Estimated by a model fitted to DFT

* rock-salt MgO, vacancy-mediated I_O (V_O partner) carrying total charge +3: estimated HSE06 migration barrier 2.88 eV
* molybdenite (MoS2) (P63/mmc), complex of Ta substituting for Mo and one W atom in place of a host Mo atom at nearest-neighbour separation: ML-HSE06 E_B (neutral) -0.13 eV
* polar orthorhombic HfO2, Li_Hf-Se_O complex: surrogate HSE06 neutral complex dissociation energy 3.91 eV
* hexagonal La2O3, nearest-neighbor pair of a N_i interstitial and a Si atom occupying an O site: ML-HSE06 (remark: shallow levels aren't counted) ε(+3/+1) above the valence band maximum 2.91 eV